Estimates for ideal, clean interfaces

{"compound": "P63/mmc AgAlO2(10-10) on Pnnm OsP2(101)", "method": "ML-predicted r2SCAN+rVV10", "W_sep [J/m²]": 1.16}
{"compound": "cubic FeNi₃(111) covered by cubic SrHg(111)", "method": "ML-predicted r2SCAN+rVV10", "W_sep [J/m²]": 2.19}